# Values estimated by a neural network (not first-principles results)

NiP2TeO8 (P-1) by ML-r2SCAN+U => bulk modulus 35.0 GPa
Cr2 Te1 (P4/nmm) by ML-r2SCAN+D4 => bulk modulus 38.0 GPa
Co7 Fe1 Nb1 O21 Sm7 (Cm) by ML-r2SCAN+U => bulk modulus 160 GPa
As3 Cl5 F1 Ge2 Hf4 (Pmn21) by ML-r2SCAN+D4 => bulk modulus 31.4 GPa
Al1 Mg7 N8 Pt14 Zr23 (P-3) by ML-r²SCAN => bulk modulus 161 GPa
Fr6 Hf1 O6 Se9 Th2 (P-31m) by ML-r2SCAN+rVV10 => bulk modulus 26.8 GPa
Mo1 O5 Sn1 (P4/n) by ML-r2SCAN+rVV10 => bulk modulus 50.2 GPa
Cu1 In6 O13 Ti2 (Pnma) by ML-r2SCAN+U => bulk modulus 169 GPa
Al2 Gd3 H3 O9 (Cc) by ML-r²SCAN => bulk modulus 130 GPa
Ag2 Hg1 Se4 Sn1 (I-42m) by ML-r²SCAN => bulk modulus 48.7 GPa
Ru2 Sc2 Tm3 (C2/c) by ML-r²SCAN => bulk modulus 76 GPa
Ba2 In1 (Pnma) by ML-r²SCAN => bulk modulus 16.4 GPa